Rough figures, taken from calculations and perturbed at random.

If you need the VBM of Al0.9375Ga0.0625P relative to Al0.9375Ga0.0625As for the interface of Ga0.0625Al0.9375P with Ga0.0625Al0.9375As, (001) orientation, at the in-plane lattice constant of In0.3125Al0.6875P, approximate HSE06+SOC gives about -0.34 eV.
The value we adopt for the approximate HSE06+SOC n-SBH change of S substituting for Si in plane 2 (site 1, 4 Si neighbors) at the a-Ti0.50Si0.50/Si interface, sample 14 is 0.02 eV.
For the CBM of PtSSe relative to MoSTe of PtSSe on MoSTe, approximate r2SCAN+rVV10 with HSE06 band edges yields -0.18 eV.
For Ca on Ga's site next to Li on Ga's site in β-Ga2O3 (C2/m), the approximate PBE0 complex binding energy (energy released on pairing) for (Ca_Ga-Li_Ga)′′ formed from Ca_Ga′ + Li_Ga′ is about 0.87 eV.
For the n-SBH change of Si0.5Ge0.5 contacted by amorphous Ti0.50(Si,Ge)0.50 (sample 22) with As in place of Ge at site 3 of plane 5 (neighboring atoms: 2 Ge, 2 Si), approximate HSE06+SOC yields about -0.73 eV.
The E_seg per defect that approximate r2SCAN assigns to a Σ = 11 (332) boundary in tungsten with Si replacing the host atom at its most spacious site plus interstitials B at position 2 and O at position 3 is -2.0 eV.
System: F on O's site next to F on O's site in anatase TiO2 (I41/amd); functional: approximate r2SCAN; lowest calculated energy vs. the NN pair (charge +2, separation 3.73 Å): about 0.0 eV.
According to approximate HSE06, the complex binding energy (energy released on pairing) for neutral defects for the Y_Al–Zn_Al complex in wurtzite AlN equals 0.35 eV.
Entry for P-62m CaAgAs(10-10) on P-3m1 Ag2BaS2(0001): approximate r2SCAN+rVV10 with HSE06 band edges VBM of CaAgAs relative to Ag2BaS2 = about 1.7 eV.
Approximate r2SCAN predicts the (1+/0) thermodynamic transition level above the valence band edge for the Cl_C–Mg_Si complex in 4H-SiC to be about 1.63 eV.
The value we adopt for the approximate HSE06 metastable (1+/0) thermodynamic transition level below the conduction band edge of Cl on O's site next to Na on Cu's site in Cu2O (Pn-3m) is 0.17 eV.
Approximate HSE06 predicts the maximum saddle-point energy of jumps in which the solute moves for the gallium–vacancy pair moving on the germanium sublattice in rutile GeO2 (P4_2/mnm, no. 136, q=-5) (remark: The guest and the vacancy have formal charges of one sign, so they may repel, and be kept together only by the definition) to be 1.70 eV.
Our approximate HSE06+SOC estimate of the dopant segregation energy referenced to the bulk for Sb substituting for Si in plane 2 (site 1, 4 Si neighbors) at the a-Co0.50Si0.50/Si interface, sample 4 is -0.73 eV.
We report the approximate r2SCAN+rVV10 with HSE06 band edges VBM of Mo0.5W0.5Se2 relative to BN for a vertical BN/W0.5Mo0.5Se2 heterostructure of monolayers (remark: this method failed a lab check: barrier for holes) as 1.31 eV.
In approximate r2SCAN+rVV10 with HSE06 band edges, the EF − Ev at the interface associated with Ru(10-10)/ML SnSe (remark: the sheet didn't stay whole; this method failed a lab check: a barrier's change between two contacts, against spectra) is 0.85 eV.
Our approximate HSE06 estimate of the complex binding energy (energy released on pairing) for Fermi energy at the valence band edge for Mg on Al's site next to interstitial H in wurtzite AlN (P63mc) is about 0.7 eV.
For the complex binding energy (energy released on pairing) for (Si_Ge-v_Ge)^× formed from Si_Ge^× + v_Ge^× of the Si_Ge–v_Ge complex in hexagonal GeO2 (remark: Si_Ge–v_Ge(0) has rearranged away from the named sites; the host may rearrange around Si_Ge–v_Ge(0); Si_Ge–v_Ge can rearrange into a lower defect; v_Ge can rearrange into a lower defect), approximate r2SCAN yields about 0.36 eV.
If approximate dielectric-dependent hybrid+SOC is used for the interface of β-AlGaO3 with β-Ga1.25Al0.75O3, (001) orientation, at the in-plane lattice constant of β-Al0.75Ga1.25O3 (remark: this method failed a lab check: barrier for holes), the resulting VBM of β-AlGaO3 relative to β-Al0.75Ga1.25O3 is about -0.05 eV.
